Approximate values: calculated results with some random noise added.

The short answer is that the approximate DFT-r2SCAN binding energy (positive if they attract) (v_La(0) + H_i(+1) → v_La–H_i(+1)) for a vacancy of La next to interstitial H in hexagonal La2O3 (P-3m1) (remark: the host may rearrange around v_La–H_i(+1); the host may rearrange around v_La(0)) is about 1.02 eV.
The entry for a complex of a substitutional carbon impurity at the sulfur site and a substitutional carbon impurity at the sulfur site in 2H-WS<sub>2</sub> records the approximate DFT-HSE06 binding energy (positive if they attract) (Fermi level at the conduction band's bottom) as about -0.09 eV.
At the approximate DFT-HSE06 level, the binding energy (positive if they attract) (Sr_Hf(-2) + W_Hf(+2) → Sr_Hf–W_Hf(0)) for Sr on Hf's site next to W on Hf's site in monoclinic HfO2 (P21/c) is about 1.19 eV.
The binding energy (positive if they attract) (F_O(+1) + Y_Sn(+1) + 2 e⁻ → F_O–Y_Sn(0)) for a complex of a substitutional fluorine impurity at the oxygen site and a substitutional yttrium impurity at the tin site in tetragonal SnO (remark: F_O–Y_Sn(0) has rearranged away from the named sites), according to approximate DFT-HSE06, is 0.63 eV.
